{"compound": "(001) Zr2Cu3 surface", "space_group": "I4/mmm, #139", "method": "ML-r2SCAN", "surface energy [J m-2]": 1.91}
{"compound": "Sr3Bi2O6", "space_group": "C2", "system": "(100) surface", "method": "ML-r2SCAN", "surface energy [J m-2]": 0.44}